Task: estimate the ML-PBE0 result for LuCu3Hf3F21 (C2/c).
Answer: predicted band gap 5.98 eV

Q: What does ML-r2SCAN give for the (As_Zn + Zn_As) defect complex in monoclinic zinc diarsenide (charge: 0)?
A: The site-exchange energy for two neighboring atoms is 2.31 eV.

Task: estimate the ML-r2SCAN result for the (11-20) facet of HfCaAs2 (R-3m).
Answer: HCOO adsorption energy using the regularized-restored SCAN (r²SCAN) functional -2.45 eV

Q: What does ML-r2SCAN give for the (10-10) facet of α-titanium aluminum carbide 312?
A: The E_ad of S using r²SCAN is -3.02 eV.